Machine-learning estimates, not calculations

estimated r2SCAN+rVV10 gives Fm-3m LaSe(100) on Pm-3m LaB6(111) a work of separation (WoS) of 1.16 J/m². estimated r2SCAN+rVV10 predicts that BaSnO3 (110) covered by AlInAs2 (100) [zincblende (110)] has a work of separation (WoS) of 1.92 J/m². estimated r2SCAN+rVV10 predicts that Fm-3m Cu(110) on R-3c Fe2O3(01-12) (remark: this method failed a lab check: work of separation) has a work of separation (WoS) of 1.55 J/m². estimated r2SCAN+rVV10 gives Pnnm NiSb2(101) on I41/amd WB(112) a work of separation (WoS) of 1.99 J/m². estimated r2SCAN+rVV10 predicts that Lu (10-10) covered by Cr3C (001) has a work of separation (WoS) of 4.05 J/m². estimated r2SCAN+rVV10 predicts that a Pb (111)/CeO2 (111) stack (remark: this method failed a lab check: a work of adhesion's change between two substrates) has an interfacial cleavage energy of 0.69 J/m². estimated r2SCAN+rVV10 gives BeSe (110) covered by TaN (10-10) [P-62m] (remark: this method failed a lab check: work of separation) a work of separation (WoS) of 2.62 J/m². estimated r2SCAN+rVV10 predicts that HfSiO4 (101) covered by ScGe (111) (remark: this method failed a lab check: work of separation) has a work of separation (WoS) of 1.73 J/m². estimated r2SCAN+rVV10 predicts that ZnRh2O4 (110) covered by V (110) (remark: this method failed a lab check: work of separation) has a work of separation (WoS) of 5.37 J/m². estimated r2SCAN+rVV10 gives YGe3 (021) covered by Ca (110) a work of separation (WoS) of 2.01 J/m². estimated r2SCAN+rVV10 predicts that Pm-3m TiRe(111) on R-3m CdCl2(0001) (remark: this method failed a lab check: work of separation) has a work of separation (WoS) of 0.57 J/m². estimated r2SCAN+rVV10 gives Pnma Ru2Si(001) on P63/mmc Hf(0001) a work of separation (WoS) of 5.1 J/m². estimated r2SCAN+rVV10 predicts that Ni (110) covered by Pd2Ge (11-21) has a work of separation (WoS) of 3.47 J/m². estimated r2SCAN+rVV10 predicts that Cmcm Pd3S(111) on P63/mmc Lu(10-10) has a work of separation (WoS) of 4.57 J/m². estimated r2SCAN+rVV10 predicts that RbO (013) covered by Nb (110) (remark: this method failed a lab check: work of separation) has a work of separation (WoS) of 0.31 J/m². estimated r2SCAN+rVV10 gives Pm-3m YPt3(111) on Pm-3m Ti3AlN(110) a work of separation (WoS) of 4.31 J/m². estimated r2SCAN+rVV10 predicts that Pt3Ge (112) covered by Ta2C (01-11) has a work of separation (WoS) of 4.21 J/m². estimated r2SCAN+rVV10 predicts that a Na (110)/CaTiO3 (100) stack (remark: this method failed a lab check: a work of adhesion's change between two substrates) has an interfacial cleavage energy of 0.76 J/m². estimated r2SCAN+rVV10 predicts that P42/mnm GeO2(100) on F-43m BP(100) has a work of separation (WoS) of 2.79 J/m². estimated r2SCAN+rVV10 gives R32 Ni3S2(10-11) on Fm-3m LaTe(100) a work of separation (WoS) of 1.57 J/m². estimated r2SCAN+rVV10 predicts that GeAsSe (001) covered by Ti (0001) (remark: this method failed a lab check: work of separation) has a work of separation (WoS) of 2.47 J/m². estimated r2SCAN+rVV10 predicts that cubic CuI (100) covered by InTe (110) (remark: this method failed a lab check: work of separation) has a work of separation (WoS) of 0.56 J/m². estimated r2SCAN+rVV10 gives Pnnm NiSb2(101) on I4/mmm Ba2ZrO4(001) (remark: this method failed a lab check: work of separation) a work of separation (WoS) of 0.54 J/m². estimated r2SCAN+rVV10 gives Na2HgO2 (001) covered by HoTl (100) (remark: this method failed a lab check: work of separation) a work of separation (WoS) of 2.59 J/m². estimated r2SCAN+rVV10 predicts that Ca(001) on MoB2(10−14) (rhombohedral MoB2 structure) (remark: this method has passed no lab check, and failed one on pairs that react) has an interfacial cleavage energy of 2.33 J/m². estimated r2SCAN+rVV10 gives Hf5Ge3 (10-10) covered by Ru5Si3 (110) a work of separation (WoS) of 4.7 J/m². estimated r2SCAN+rVV10 gives I4/mmm Gd2BiO2(101) on Cmcm SnSe(111) (remark: this method failed a lab check: work of separation) a work of separation (WoS) of 0.72 J/m². estimated r2SCAN+rVV10 predicts that Si3Ge (210) [diamond structure (310)] covered by AgAlSe2 (110) has a work of separation (WoS) of 1.37 J/m². estimated r2SCAN+rVV10 predicts that CuSbS2 (100) covered by NbP (001) (remark: this method failed a lab check: work of separation) has a work of separation (WoS) of 3.09 J/m². estimated r2SCAN+rVV10 predicts that Cr2AlC (0001) covered by Ti6Ge5 (110) has a work of separation (WoS) of 4.69 J/m². estimated r2SCAN+rVV10 gives K2PtCl4 (001) covered by Au (111) (remark: this method failed a lab check: work of separation) a work of separation (WoS) of 0.25 J/m². estimated r2SCAN+rVV10 gives BAs (100) covered by Li2AgSb (100) a work of separation (WoS) of 1.25 J/m².